Values estimated by a neural network for possibly hypothetical materials (not calculations).

We ran ML-r2SCAN meta-GGA on tetragonal Ni$_{12}$NbSb$_3$ in P4/mmm and found that its interband contribution to ε$_2$ at 2 eV is 23.0.

When rhombohedral Rh$_2$Mo$_2$Nb in R$\bar{3}$m is calculated with ML-r2SCAN meta-GGA, the interband contribution to ε$_2$ at 2 eV is 36.1.

When tetragonal Ni$_3$Zr$_{12}$Fe in P4/mmm is calculated with ML-r2SCAN meta-GGA, the interband contribution to ε$_2$ at 2 eV is 23.9.

When orthorhombic Ta$_2$ZrC$_3$ in Fddd is calculated with ML-r2SCAN meta-GGA, the interband contribution to ε$_2$ at 2 eV is 5.45.

We ran ML-r2SCAN meta-GGA on Pt3CuZn4 in I4/mmm and found that its interband contribution to ε$_2$ at 2 eV is 11.7.

When SnVS2 in P63/mmc is calculated with ML-r2SCAN meta-GGA, the interband contribution to ε$_2$ at 2 eV is 11.7.

When orthorhombic F$_6$PdAl$_5$ in Cmmm is calculated with ML-r2SCAN meta-GGA, the interband contribution to ε$_2$ at 2 eV is 5.17.

When Mg5ScPd6 in Immm is calculated with ML-r2SCAN meta-GGA, the interband contribution to ε$_2$ at 2 eV is 9.4.